{"formula": "orthorhombic Sr₅LaIn₆", "sg": "Cmmm, No. 65", "xc": "ML-DFT (r2SCAN)", "R_min at the reflectivity dip [%]": 57.5}
{"formula": "trigonal CoIr", "sg": "P3̄m1, No. 164", "xc": "ML-DFT (r2SCAN)", "R_min at the reflectivity dip [%]": 65.9}
{"formula": "monoclinic Hf₂VIn", "sg": "C2/c, No. 15", "xc": "ML-DFT (r2SCAN)", "R_min at the reflectivity dip [%]": 47.9}
{"formula": "tetragonal Th₃Mo₂Os₅", "sg": "P4/mmm, No. 123", "xc": "ML-DFT (r2SCAN)", "R_min at the reflectivity dip [%]": 55.4}
{"formula": "orthorhombic Cu₂AuAg", "sg": "Pmmn, No. 59", "xc": "ML-DFT (r2SCAN)", "R_min at the reflectivity dip [%]": 48.8}
{"formula": "orthorhombic MgRh₆Ni₅", "sg": "Immm, No. 71", "xc": "ML-DFT (r2SCAN)", "R_min at the reflectivity dip [%]": 65.6}
{"formula": "orthorhombic Ta₅Sn₆Nb", "sg": "Immm, No. 71", "xc": "ML-DFT (r2SCAN)", "R_min at the reflectivity dip [%]": 45.7}
{"formula": "trigonal VMoN", "sg": "P3m1, No. 156", "xc": "ML-DFT (r2SCAN)", "R_min at the reflectivity dip [%]": 54.5}
{"formula": "tetragonal Rh₄AgSbP", "sg": "P4/mmm, No. 123", "xc": "ML-DFT (r2SCAN)", "R_min at the reflectivity dip [%]": 47.7}
{"formula": "orthorhombic Pt₆CuAl₅", "sg": "Immm, No. 71", "xc": "ML-DFT (r2SCAN)", "R_min at the reflectivity dip [%]": 43.0}
{"formula": "hexagonal BaC₆Sb₄", "sg": "P6̄m2, No. 187", "xc": "ML-r²SCAN+rVV10", "R_min at the reflectivity dip [%]": 27.0}
{"formula": "hexagonal YTiC₂", "sg": "P6₃/mmc, No. 194", "xc": "ML-DFT (r2SCAN)", "R_min at the reflectivity dip [%]": 29.0}
{"formula": "orthorhombic Ti₂TaIr₃", "sg": "Pmma, No. 51", "xc": "ML-DFT (r2SCAN)", "R_min at the reflectivity dip [%]": 51.7}
{"formula": "hexagonal BaCaIr₂O₆", "sg": "P6₃22, No. 182", "xc": "ML-DFT (r2SCAN)", "R_min at the reflectivity dip [%]": 6.1}
{"formula": "orthorhombic Ni₄B₂P", "sg": "Pnma, No. 62", "xc": "ML-DFT (r2SCAN)", "R_min at the reflectivity dip [%]": 45.1}
{"formula": "La2LiAgPd2In3", "sg": "Amm2", "xc": "ML-DFT (r2SCAN)", "R_min at the reflectivity dip [%]": 45.8}